Machine-learning estimates, not calculations

Crystal & Method & Remark & Ideal work of separation [J/m^2] \\
\hline
Fm-3m Co2MnSi(111) on Pm-3m ZrRu(111) & ML-r²SCAN+rVV10 & - & 4.4 \\
Fe(110) on SnO(001) (litharge structure) & ML-r²SCAN+rVV10 & this method failed a lab check: a work of adhesion's change between two substrates & 1.8 \\
tantalum(110)/ruthenium diboride (210) stack & ML-r²SCAN+rVV10 & this method has passed no lab check, and failed one on pairs that react & 5 \\
K$_{2}$Pt(111) covered by chromium aluminum carbide (0001) & ML-r²SCAN+rVV10 & this method failed a lab check: work of separation & 0.8 \\
silver(111) covered by platinum(110) & ML-r²SCAN+rVV10 & - & 2.9 \\
Pt$_{3}$Sn(111)/rock salt-structured tantalum nitride (001) stack & ML-r²SCAN+rVV10 & this method has passed no lab check, and failed one on pairs that react & 3.1 \\
arsenic telluride (100) covered by platinum ditelluride (0001) & ML-r²SCAN+rVV10 & this method failed a lab check: work of separation & 0.2 \\
strontium carbonate (101) covered by strontium chloride (110) & ML-r²SCAN+rVV10 & - & 0.6 \\
gadolinium aluminate (001) covered by cubic carbon(100) & ML-r²SCAN+rVV10 & - & 2.2 \\
potassium hydride (100) covered by zirconium(0001) & ML-r²SCAN+rVV10 & this method failed a lab check: work of separation & 0.8 \\
yttrium dihydride (111) covered by indium monotelluride (100) & ML-r²SCAN+rVV10 & - & 1.3 \\
CoAl(110) on O-ended PtCoO2(0001) (delafossite structure) & ML-r²SCAN+rVV10 & this method has passed no lab check, and failed one on pairs that react & 3.7 \\
chromium dioxide (101) covered by ZrNi$_{3}$(10-10) & ML-r²SCAN+rVV10 & - & 3.5 \\
Hf$_{5}$Te$_{4}$(110) covered by yttrium diboride (11-20) & ML-r²SCAN+rVV10 & - & 1.7 \\
I4/mcm CoSn2(101) on P63/mmc Ti2AlN(0001) & ML-r²SCAN+rVV10 & - & 3.7 \\
indium niobate (010) covered by platinum(110) & ML-r²SCAN+rVV10 & this method failed a lab check: work of separation & 1.5 \\
Fd-3m Bi2Ru2O7(100) on Fm-3m Ag(100) & ML-r²SCAN+rVV10 & - & 1.2 \\
pentamolybdenum trisilicide (110) covered by FeNi$_{3}$(100) & ML-r²SCAN+rVV10 & - & 4.8 \\
I41/amd YSi2(001) on Cmc21 SrBi2Ta2O9(100) & ML-r²SCAN+rVV10 & this method failed a lab check: work of separation & 2.2 \\
zinc rhodium oxide (100) covered by strontium hafnate (010) & ML-r²SCAN+rVV10 & - & 2.2 \\
CuZn(110) on NaTaO3(120) (orthorhombic perovskite structure) & ML-r²SCAN+rVV10 & this method failed a lab check: a work of adhesion's change between two substrates & 0.6 \\
cesium bromide (110) covered by silver indium selenide (101) & ML-r²SCAN+rVV10 & - & 0.3 \\
Sr$_{3}$SiO(100) covered by Ru$_{2}$Si(010) & ML-r²SCAN+rVV10 & this method failed a lab check: work of separation & 1.6 \\
zirconium(0001)/Si-terminated lanthanum oxyorthosilicate (010) stack & ML-r²SCAN+rVV10 & this method failed a lab check: a work of adhesion's change between two substrates & 1.6 \\
Fm-3m Al(100) on Pca21 PtGeSe(100) & ML-r²SCAN+rVV10 & this method failed a lab check: work of separation & 1.7 \\
I4/mcm Mo2B(001) on P4/nmm BiOI(001) & ML-r²SCAN+rVV10 & this method failed a lab check: work of separation & 1.1 \\
magnesium fluoride (110) covered by cobalt aluminide (100) & ML-r²SCAN+rVV10 & this method failed a lab check: work of separation & 1.1 \\
thallium bismuth telluride (10-14) covered by indium(I) bromide (010) & ML-r²SCAN+rVV10 & - & 0.4 \\
Cmcm ScSi(010) on P-43m Cu3NbSe4(110) & ML-r²SCAN+rVV10 & this method failed a lab check: work of separation & 1.3 \\
lanthanum yttrium oxide (001) covered by iron diselenide (010) & ML-r²SCAN+rVV10 & - & 0.9 \\
KSmS$_{2}$(10-14) covered by scandium dodecaboride (110) & ML-r²SCAN+rVV10 & this method failed a lab check: work of separation & 1.3 \\
ruthenium aluminide (100) covered by zirconium trialuminide (001) & ML-r²SCAN+rVV10 & - & 6 \\